Estimates, from a fitted model

For each compound: ML-estimated volume per atom [Å^3]; ML-estimated thermal conductivity k [W/(m K)]; ML-estimated bulk modulus K [gigapascals]; ML-estimated linear thermal expansion coefficient [ppm/°C]
Li4GeSe4: 21.7 2.0 29.5 19
Sb0.35Bi0.65SeI: 31.9 0.60 23.0 22
Co2Cd6As2Cl2O13: 14.43 2.3 89 12
Pt4DyAs2: 17.25 6.0 165 11
MgAg2SiS4: 21.3 0.52 62 6.8
Ni4Sb: 12.34 27 170 15
CuLa2Se2O12: 14.34 2.3 67 10
ScLi2CsSb2O8: 13.49 2.1 71 16